Estimated by a model fitted to DFT

Calculations on I4/mcm Mo2B(001) on Fm-3m AgBr(100) with surrogate r2SCAN+rVV10 (remark: this method failed a lab check: work of separation) yield a work of interfacial separation of 1.83 J m⁻². With surrogate r2SCAN+rVV10, we obtain for Sn(100) [I4$_1$/amd]/TiTc(110) [Pm$\bar{3}$m] a work of interfacial separation of 3.21 J m⁻².